ML estimates for materials that may not exist:

Within ML-r2SCAN, Pt3Hf on a-SiO2 (remark: a learned potential made the glass; this method failed a lab check) is found to have an effective work function of 4.6 eV.

PtScS (space group P213) was studied in ML-r2SCAN, where its mean linear thermal expansion at 300 K equals 10 ppm/K.